# Machine-learning estimates for possibly hypothetical materials

Li₂MnPO₄F [#62] / ML-r²SCAN+U / me* (DOS): 0.58 m₀
CH3O3MoNa [P21/c] / ML-r²SCAN+rVV10 / me* (DOS): 9.0 m₀
RbAcS₂O₈ [#2] / ML-r2SCAN / me* (DOS): 0.51 m₀
GeSbSe₂Br [#166] / ML-r²SCAN+rVV10 / me* (DOS): 0.28 m₀